Surrogate-model predictions

| Formula | Symmetry | System | Method | Result |
|---|---|---|---|---|
| 4H-SiC | P6_3mc, No. 186 | Co on the C site adjacent to P on the C site | ML-estimated HSE06 | binding energy (positive if they attract) (Co_C(-1) + P_C(+1) → Co_C–P_C(0)) 0.39 eV |
| alpha-Al2O3 | R-3c | In on Al's site next to La on Al's site | surrogate HSE06 | binding energy (positive if they attract) (In_Al(0) + La_Al(+2) → In_Al–La_Al(+2)) 0.21 eV |
| monoclinic HfO2 | - | Re_i migration, q=+2 | ML-r2SCAN | migration barrier 3.23 eV |
| diamond cubic Si | Fd-3m | P on Si's site next to interstitial Cu | ML-estimated HSE06 | binding energy (positive if they attract) (P_Si(+1) + Cu_i(0) + e⁻ → P_Si–Cu_i(0)) 0.45 eV |